* MgInAsSe (P1): ML-r²SCAN+rVV10 44 component of the elastic stiffness tensor in Voigt notation 23 GPa